Surrogate-model predictions

Calculations on a vacancy of O next to interstitial Hf in monoclinic HfO2 (P21/c) with estimated HSE06 yield a binding energy for v_O(0) + Hf_i(+1) → v_O–Hf_i(+1) of 1.81 eV.

Calculations on interstitial K beside Re substituting for Ga in crystalline InGaZnO4, with Ga and Zn ordered in rows with ML-predicted HSE06 yield a binding energy of the pair in charge state +2 of -0.27 eV.

With ML-HSE06, we obtain for an Al atom occupying a Ga site next to a Re atom occupying a Ga site in zinc-blende GaP (F-43m) (remark: shallow levels aren't counted) a transition level above valence band (0/-1) of 1.88 eV.

Calculations on a nearest-neighbor pair of a Mn_i interstitial and O on the Ge site in rutile GeO2 with ML-estimated HSE06 yield a binding energy (positive if they attract) (Fermi level at mid-gap) of 2.6 eV.

With ML-predicted HSE06 hybrid DFT, we obtain for Hf on In's site next to interstitial vanadium (V, which isn't a vacancy) in bixbyite In2O3 (Ia-3) a pairing energy for Hf$_\text{In}^{+1}$ + vanadium$_\text{i}^{+2}$ -> (Hf$_\text{In}$–vanadium$_\text{i}$)$^{+3}$ (> 0 is attractive) of -0.76 eV.

Calculations on Mo atom at an interstitial site with charge +3 in WSe2 (bulk 2H) with estimated r2SCAN yield an activation energy for migration of 1.6 eV.

Calculations on the Ag_Ga-Cl_As pair in zinc-blende GaAs with surrogate HSE06 (remark: shallow levels aren't counted) yield a E_C − ε(+1/0) of 1.3 eV.

Calculations on a nearest-neighbor pair of a Na atom at an interstitial site and Cl substituting for N in wurtzite AlN with ML-estimated HSE06 yield a neutral-state association energy of 0.99 eV.

Calculations on Lu at a Be site next to Zn in place of one Be atom in alpha-BeO with ML-predicted HSE06 (remark: shallow levels aren't counted) yield a E(+1/-1) − E_VBM of 7.41 eV.

Calculations on the Cl_i defect paired with Ti on the Sn sublattice at nearest-neighbour distance in cassiterite (SnO2) with surrogate HSE06 yield a binding energy when E_F lies at the valence band's top of 0.44 eV.

With surrogate HSE06, we obtain for an extra Si atom between lattice sites as a nearest neighbour of Sc on the Si sublattice in diamond cubic Si (Fd-3m) (remark: shallow levels aren't counted) a +2/+1 charge-state transition energy above the VBM of 0.07 eV.

Calculations on an extra Fe atom between lattice sites paired with Mn at an interstitial site at nearest-neighbour distance in A-type La2O3 with estimated HSE06 (remark: shallow levels aren't counted) yield a ε(+2/+1) − E_V of 3.2 eV.

With estimated HSE06, we obtain for C_O + V_O complex, q = +2 in Al2O3 (R-3c) (corundum) a migration barrier of 2.62 eV.

Calculations on Pt migration by the interstitial mechanism in ZnS (F-43m) (zinc-blende, charge +2) with ML-estimated HSE06 yield a migration energy of 0.98 eV.

With estimated HSE06, we obtain for an oxygen interstitial beside tin at a germanium site in zinc-blende SiGe (an ordered alloy) a binding energy (positive if they attract) (Sn_Ge(0) + O_i(0) → Sn_Ge–O_i(0)) of 0.02 eV.

Calculations on Fe on W's site next to Nb on W's site in bulk 2H-WS2 with ML-estimated HSE06 (remark: shallow levels aren't counted) yield a location of ε(-1/-3) above the valence band edge of 1.46 eV.

Calculations on Ti on Si's site next to vanadium (V, which isn't a vacancy) on Si's site in 4H-SiC (P63mc) with ML-HSE06 (remark: shallow levels aren't counted) yield an ε(0/-1) − Ev of 1.99 eV.

Calculations on Cl at a site normally held by S immediately neighbouring Zn occupying one Mo site in bulk 2H-MoS2 with ML-predicted HSE06 yield a binding energy (positive if they attract) (between neutral defects) of 1.88 eV.

Calculations on C on Y's site next to P on Y's site in cubic Y2O3 with surrogate HSE06 yield a complex binding energy for total charge +3 of 1.18 eV.

With surrogate HSE06, we obtain for a nearest-neighbor pair of a vacancy on the Si site and a K_Si substitution in β-Si3N4 a binding energy for K_Si(-1) + v_Si(-1) → K_Si–v_Si(-2) of 3.14 eV.

With estimated HSE06, we obtain for a pair made of the vanadium interstitial and a lanthanum-for-zirconium substitution in monoclinic ZrO$_2$ (No. 14) a complex binding energy (> 0 is attractive) for neutral defects of 3.83 eV.

Calculations on Ca substituting for Mg with substitutional Zn on the Mg site as its nearest neighbour in rock-salt MgO with estimated HSE06 (remark: shallow levels aren't counted) yield a transition level for 0/-1 relative to the VBM of 6.32 eV.

With ML-estimated HSE06, we obtain for a complex of nitrogen at a boron site and rhenium replacing a boron atom in h-BN (P63/mmc) (remark: shallow levels aren't counted) a thermodynamic 0/-1 level above the valence band of 4.44 eV.

With ML-predicted HSE06, we obtain for a complex of Ti in place of one Ga atom and Ti in place of one Ga atom in wurtzite GaN a complex binding energy for total charge +2 of -0.4 eV.